Estimates for ideal, clean interfaces

When Cu (111) on FeB-structured TiSi (210) is calculated with ML-predicted r2SCAN+rVV10 (remark: this method has passed no lab check, and failed one on pairs that react), the interfacial work of separation is 2.88 J m⁻².
We ran ML-predicted r2SCAN+rVV10 on orthorhombic YAlO3 (001)/rhombohedral RbDyO2 (10-14) and found that its interfacial work of separation is 1.19 J m⁻².
We ran ML-predicted r2SCAN+rVV10 on tetragonal TiAl (110)/trigonal Sm2O2S (0001) (remark: this method failed a lab check: work of separation) and found that its interfacial work of separation is 1.58 J m⁻².
When orthorhombic Sc2Se3 (001)/tetragonal AlGaAs2 (100) [zincblende (110)] is calculated with ML-predicted r2SCAN+rVV10, the interfacial work of separation is 1.22 J m⁻².
We ran ML-predicted r2SCAN+rVV10 on orthorhombic ZrSi2 (010)/monoclinic Pd7Se2 (10-1) and found that its interfacial work of separation is 3.65 J m⁻².
We ran ML-predicted r2SCAN+rVV10 on cubic YZn (100)/cubic Pb (100) and found that its interfacial work of separation is 2.18 J m⁻².
When tetragonal AlInP2 (112) [zincblende (110)]/orthorhombic BaH2 (100) is calculated with ML-predicted r2SCAN+rVV10, the interfacial work of separation is 1.24 J m⁻².
We ran ML-predicted r2SCAN+rVV10 on trigonal Pr2O2S (0001)/cubic CaO (100) and found that its interfacial work of separation is 0.8 J m⁻².
When orthorhombic GeSe (001)/cubic KF (100) is calculated with ML-predicted r2SCAN+rVV10, the interfacial work of separation is 0.21 J m⁻².
When rhombohedral Ni3Se2 (10-11)/rhombohedral CuGaO2 (01-12) is calculated with ML-predicted r2SCAN+rVV10 (remark: this method failed a lab check: work of separation), the interfacial work of separation is 0.78 J m⁻².
We ran ML-predicted r2SCAN+rVV10 on Pm-3m AuZn(110) on P-3m1 ZrTe2(0001) and found that its interfacial work of separation is 0.62 J m⁻².
When tetragonal TaMoN (001)/orthorhombic PdGe (111) is calculated with ML-predicted r2SCAN+rVV10, the interfacial work of separation is 1.65 J m⁻².
We ran ML-predicted r2SCAN+rVV10 on cubic HfRu (111)/hexagonal MoP (10-10) and found that its interfacial work of separation is 4.48 J m⁻².
We ran ML-predicted r2SCAN+rVV10 on orthorhombic ScAlN2 (010) [wurtzite (10-10)]/trigonal La2O2Se (01-11) and found that its interfacial work of separation is 1.26 J m⁻².
When Pnma Sb2S3(100) on Fm-3m Mg2Ge(110) is calculated with ML-predicted r2SCAN+rVV10, the interfacial work of separation is 0.79 J m⁻².
When hexagonal MoP (10-11)/hexagonal Ti (10-10) is calculated with ML-predicted r2SCAN+rVV10, the interfacial work of separation is 4.73 J m⁻².